Learned estimates of DFT results for real and hypothetical materials (not simulated directly)

ML-r²SCAN run on monoclinic LiAlP2O7 (space group P2_1, No. 4), at 300 K finished: median lifetime of the phonons responsible for heat conduction = 9.3 ps
ML-r²SCAN run on Hf3Ti2Cd10Te8S12 (space group Cmmm), at 300 K finished: median lifetime of the phonons responsible for heat conduction = 19.1 ps
ML-r2SCAN+rVV10 run on rhombohedral Ga4InSb5 (space group R3m, No. 160), at 300 K finished: median lifetime of the phonons responsible for heat conduction = 100 ps
ML-r²SCAN run on Nd4In2O7 (space group C2/m), at 300 K finished: median lifetime of the phonons responsible for heat conduction = 10.4 ps
ML-r2SCAN+rVV10 run on monoclinic Na3CeAc2S6 (space group C2/m, No. 12), at 300 K finished: median lifetime of the phonons responsible for heat conduction = 9.8 ps
ML-r2SCAN+rVV10 run on orthorhombic YAlS3 (space group Cmc2_1, No. 36), at 300 K finished: median lifetime of the phonons responsible for heat conduction = 20.8 ps
ML-r2SCAN+U run on monoclinic SnMoO3 (space group P2/c, No. 13), at 300 K finished: median lifetime of the phonons responsible for heat conduction = 10.4 ps
ML-r2SCAN+rVV10 run on tetragonal CaGeP2 (space group I-42d, No. 122), at 300 K finished: median lifetime of the phonons responsible for heat conduction = 2.92 ps
ML-r2SCAN+U run on orthorhombic SrV2Ni3As5O18 (space group Pnma, No. 62), at 300 K finished: median lifetime of the phonons responsible for heat conduction = 7.0 ps
ML-r2SCAN+U run on YGaO3 (space group Pnma), at 300 K finished: median lifetime of the phonons responsible for heat conduction = 10.2 ps
ML-r2SCAN+rVV10 run on rhombohedral Ni2O3 (space group R-3, No. 148), at 300 K finished: median lifetime of the phonons responsible for heat conduction = 14.5 ps
ML-r²SCAN run on monoclinic CaY2GeO6 (space group P2_1/c, No. 14), at 300 K finished: median lifetime of the phonons responsible for heat conduction = 6.9 ps
ML-r²SCAN run on rhombohedral SrCuCr2O8 (space group R-3, No. 148), at 300 K finished: median lifetime of the phonons responsible for heat conduction = 2.57 ps
ML-r2SCAN+rVV10 run on orthorhombic Hg3CaTe4 (space group Imm2, No. 44), at 300 K finished: median lifetime of the phonons responsible for heat conduction = 3.52 ps
ML-r2SCAN+rVV10 run on CsCeZnTe3 (space group Cmcm), at 300 K finished: median lifetime of the phonons responsible for heat conduction = 9.8 ps
ML-r²SCAN run on orthorhombic Ba3MgTiN4 (space group Pnna, No. 52), at 300 K finished: median lifetime of the phonons responsible for heat conduction = 9.8 ps
ML-r²SCAN run on monoclinic Sc2O2(SO3) (space group P2_1/c, No. 14), at 300 K finished: median lifetime of the phonons responsible for heat conduction = 4.9 ps
ML-r2SCAN+rVV10 run on cubic LiMgHgBi (space group F-43m, No. 216), at 300 K finished: median lifetime of the phonons responsible for heat conduction = 4.4 ps
ML-r²SCAN run on rhombohedral BaLa2O4 (space group R-3c, No. 167), at 300 K finished: median lifetime of the phonons responsible for heat conduction = 7.8 ps
ML-r²SCAN run on rhombohedral Sr6HoGa(BO3)6 (space group R-3, No. 148), at 300 K finished: median lifetime of the phonons responsible for heat conduction = 6.8 ps
ML-r²SCAN run on monoclinic RbNaSiO3 (space group C2/c, No. 15), at 300 K finished: median lifetime of the phonons responsible for heat conduction = 4.13 ps
ML-r²SCAN run on hexagonal Y3AgTiS7 (space group P6_3, No. 173), at 300 K finished: median lifetime of the phonons responsible for heat conduction = 6.0 ps
ML-r²SCAN run on tetragonal Zn5OS4 (space group I-4, No. 82), at 300 K finished: median lifetime of the phonons responsible for heat conduction = 82 ps
ML-r2SCAN+U run on rhombohedral Sr6Sc2Mn4In2B6O25 (space group R-3c, No. 167), at 300 K finished: median lifetime of the phonons responsible for heat conduction = 6.3 ps
ML-r²SCAN run on hexagonal CaGeSeO6 (space group P-6c2, No. 188), at 300 K finished: median lifetime of the phonons responsible for heat conduction = 11.5 ps
ML-r2SCAN+rVV10 run on Ba6La2AlB3S15 (space group P-6m2), at 300 K finished: median lifetime of the phonons responsible for heat conduction = 9.8 ps
ML-r2SCAN+rVV10 run on TlSe (space group I4/mcm), at 300 K finished: median lifetime of the phonons responsible for heat conduction = 2.83 ps
ML-r²SCAN run on triclinic C10H4F4O2 (space group P-1, No. 2), at 300 K finished: median lifetime of the phonons responsible for heat conduction = 4.6 ps
ML-r²SCAN run on monoclinic NaTiCdBiO5 (space group P2_1/c, No. 14), at 300 K finished: median lifetime of the phonons responsible for heat conduction = 9.1 ps
ML-r2SCAN+rVV10 run on orthorhombic Ag3VSe2O2 (space group P2_12_12, No. 18), at 300 K finished: median lifetime of the phonons responsible for heat conduction = 4.3 ps
ML-r²SCAN run on trigonal Sc6FeGe2S14 (space group P3, No. 143), at 300 K finished: median lifetime of the phonons responsible for heat conduction = 6.4 ps
ML-r²SCAN run on orthorhombic GeO (space group P2_12_12_1, No. 19), at 300 K finished: median lifetime of the phonons responsible for heat conduction = 8.8 ps